Estimated by a model fitted to DFT

Crystal, Space group, System, Theory, Result
θ-Al2O3, -, nearest-neighbour pair of one Cu atom in an interstitial position and Lu occupying one Al site, ML-predicted HSE06, pair binding energy for a Fermi level at mid-gap 0.23 eV
HfZrO4, Pc, "Cd on Zr's site next to P on Hf's site, an ordered alloy", estimated HSE06, binding energy (Fermi level at the conduction band's bottom) -0.37 eV
bulk 2H-WS2, -, C at a S site next to an Y atom occupying a W site, estimated HSE06, binding energy (Fermi level at the valence band's top) 0.92 eV
β-gallium sesquioxide, -, cobalt at an interstitial site next to vanadium at an interstitial site, estimated hybrid DFT (HSE06), binding energy (positive if they attract) (Co_i(+1) + vanadium_i(+1) → Co_i–vanadium_i(+2)) -0.04 eV
C, Fd-3m, interstitial F atom and one O atom in place of a host C atom on neighbouring sites, ML-predicted HSE06, binding energy (positive if they attract) (O_C(-1) + F_i(-1) → O_C–F_i(-2)) 1.05 eV
wurtzite AlN, -, Zr_Al-Fe_i complex, ML-HSE06, binding energy (positive if they attract) (Zr_Al(+1) + Fe_i(+1) → Zr_Al–Fe_i(+2)) -0.36 eV
4H-SiC, -, Bi substituting for Si paired with Cl at a C site, ML-HSE06, neutral complex dissociation energy 1.94 eV
hexagonal La2O3, P-3m1, Hf on La's site next to Sb on La's site, estimated HSE06, binding energy for Hf_La(+1) + Sb_La(+2) → Hf_La–Sb_La(+3) 0.25 eV
rutile TiO2, -, 1NN complex of an extra F atom between lattice sites with an extra Li atom between lattice sites, ML-predicted HSE06, binding energy for all-neutral constituents 2.87 eV
orthorhombic Si2N2O, -, nearest-neighbor pair of a vacant nitrogen site and substitutional tantalum on the silicon sublattice, estimated HSE06, binding energy associated with Ta_Si(+1) + v_N(+1) → Ta_Si–v_N(+2) 0.11 eV
cubic Y2O3, Ia-3, As occupying one Y site immediately neighbouring As at a site normally held by Y, surrogate HSE06, stabilization energy of the pair in As_Y(-2) + As_Y(0) → As_Y–As_Y(-2) 1.16 eV
Si, -, vanadium on a lattice site next to an interstitial Ni atom, ML-DFT-HSE06, binding energy of the complex for Fermi level in the middle of the gap (positive if bound) 0.3 eV
β-Si3N4, P63/m, Mg occupying one Si site as a nearest neighbour of substitutional Zr on the Si site, ML-HSE06, binding energy of the +1 complex 0.71 eV
cubic InP, F-43m, nearest-neighbour pair of an interstitial C atom and substitutional W on the In site, estimated HSE06, binding energy in the neutral charge state 1.59 eV
zinc-blende GaP, F-43m, substitutional fluorine on the phosphorus sublattice paired with fluorine on the phosphorus site, ML-HSE06, binding energy (positive if they attract) (Fermi level at mid-gap) 1.13 eV
α-SnO, P4/nmm, Ga on Sn's site next to Hf on Sn's site, ML-HSE06, Fermi-level-dependent binding energy at the conduction band's bottom 0.07 eV